Estimates for ideal, clean interfaces

crystal	functional	W_sep [J/m²]
ScNi₂ (111) (Fd3̄m)/YP (100) (Fm3̄m) junction	ML-predicted r2SCAN+rVV10	2.44